the Al₆Zn₂InCu₁₃Si₂(0 0 1) surface (P2₁) was studied in ML-r2SCAN meta-GGA, where its workfunction equals 4.57 eV.